## Pm-3m BaMoO₃(110)/F-43m BN(100) interface, lattice match 2
ML-r2SCAN+rVV10 results
dipole-induced potential shift at the interface: -2.10 eV

## Zr₄Ni₂S in C2/m, monoclinic
ML-DFT-r2SCAN results
absorptive part of the interband relative permittivity at 1.5 eV: 25.4

## GdAlS₃ in R-3, rhombohedral
ML-r2SCAN with spin–orbit coupling results
spin-splitting coefficient α_CB: 0.0000 eV Å

## Rb₂Au₂USe₄ in C2/m, monoclinic
ML-r2SCAN+rVV10 results
CB1–CB2 separation within the CBM spin channel: 0.16 eV

## Zn₃Cr₂CoNi₇Pt₂ in P-3, trigonal
ML-DFT-r2SCAN results
real part of the dielectric constant at a wavelength of 633 nm: -9.8

## Ba₃Si₄Ni₃Ge₂ in R-3m, rhombohedral
ML-DFT-r2SCAN results
ZPE: 33.3 meV/atom

## Ir2Mn3W(AsO4)6 in R3
ML-r2SCAN+U results
Debye temperature θ_D: 400 K

## Ca₂PdAl₄Pt₂ in I4/mmm, tetragonal
ML-DFT-r2SCAN results
modulus of elasticity: 86 GPa